Machine-learning estimates (not calculations):

[ML-r²SCAN] NaYSe2 (R-3m), (10-14) surface: ionization energy = 5.26 eV
[ML-r2SCAN+rVV10] MnBr2 (P-3m1), (01-11) surface: ionization energy = 6.52 eV
[ML-r²SCAN] Sr7O8 (Cmmm), (100) surface: ionization energy = 3.52 eV
[ML-r²SCAN] NaCd4V3O12 (I-42d), (110) surface: ionization energy = 6.96 eV
[ML-r²SCAN] W3Mo3Bi4Mn4O32 (C2/c), (10-1) surface plane: ionization energy = 6.67 eV
[ML-r²SCAN] W3MgK4O12 (P2_12_12_1), (001) surface plane: ionization energy = 6.12 eV
[ML-r²SCAN] BaIr6HgIn6O14 (R-3), (10-17) surface: ionization energy = 4.27 eV
[ML-r²SCAN] NiMg3Si2O8 (R-3m), (11-23) surface plane: ionization energy = 5.83 eV
[ML-r²SCAN] In2Al4Ge3Te4Se8 (P1), (010) surface plane: ionization energy = 5.54 eV
[ML-r²SCAN] Zn4NaAs3 (P4/mmm), (001) surface plane: ionization energy = 2.84 eV
[ML-r²SCAN] SrMg2Sb2 (P-3m1), (10-11) surface: ionization energy = 4.01 eV
[ML-r²SCAN] NbAsO4 (Pna2_1), (010) surface plane: ionization energy = 7.46 eV
[ML-r2SCAN+rVV10] LiInSnSe4 (I-4), (103) surface: ionization energy = 5.92 eV
[ML-r²SCAN] HfBa2S4 (Pnma), (131) surface plane: ionization energy = 5.41 eV
[ML-r2SCAN+rVV10] Hg3O2(BF4)I2 (P21/c), (10-2) surface: ionization energy = 6.61 eV
[ML-r²SCAN] MnSc2Se2S2 (Imma), (110) surface: ionization energy = 5.63 eV
[ML-r²SCAN] C8H8HoNO9 (P-1), (001) surface (remark: 4f levels left out): ionization energy = 6.55 eV
[ML-r2SCAN+rVV10] GaMg2Sb2P4N (Pm), (10-1) surface plane: ionization energy = 4.80 eV
[ML-r²SCAN] Na2B5C2N3 (C2/c), (101) surface plane: ionization energy = 3.68 eV
[ML-r²SCAN] Pt4CaSe5 (Cccm), (151) surface plane: ionization energy = 5.17 eV
[ML-r²SCAN] Zr2Sc2O7 (Fd-3m), (110) surface plane: ionization energy = 6.15 eV
[ML-r²SCAN] BaSrGeO4 (Pna21), (100) surface: ionization energy = 4.70 eV
[ML-r2SCAN+rVV10] Mo5O14F2 (P2_1), (100) surface plane: ionization energy = 8.78 eV
[ML-r2SCAN+rVV10] RaSb2O6 (P-31m), (0001) surface plane: ionization energy = 4.60 eV